Properties predicted by machine learning for known or invented materials (not calculations).

With ML-r2SCAN meta-GGA, we obtain for LiFeF₄ (space group I4₁/a, No. 88) a widest gap in the phonon density of states of 12 cm^-1. With ML-r2SCAN meta-GGA, we obtain for ZnAs₂O₄ (space group P4₂/mbc, No. 135) a widest gap in the phonon density of states of 32 cm^-1. Calculations on Cd₃BiO₃Cl₃ (space group Pnma, No. 62) with ML-r2SCAN meta-GGA yield a widest gap in the phonon density of states of 53 cm^-1. With ML-r2SCAN meta-GGA, we obtain for Sr₃EuZr₂Ru₂O₁₂ (space group Fm3̄m, No. 225) a widest gap in the phonon density of states of 92 cm^-1. Calculations on Ba₃NiTa₂S₉ (space group P3̄m1, No. 164) with ML-r2SCAN+U yield a widest gap in the phonon density of states of 36 cm^-1. With ML-r2SCAN meta-GGA, we obtain for Fe₂CoAg₃Ge₃ (space group Pnma, No. 62) a widest gap in the phonon density of states of 10 cm^-1. Calculations on YSc₂CrIn₂O₇ (space group P3̄m1, No. 164) with ML-r2SCAN meta-GGA yield a widest gap in the phonon density of states of 3 cm^-1. Calculations on V₃AlN (space group Cmcm, No. 63) with ML-r2SCAN meta-GGA yield a widest gap in the phonon density of states of 154 cm^-1.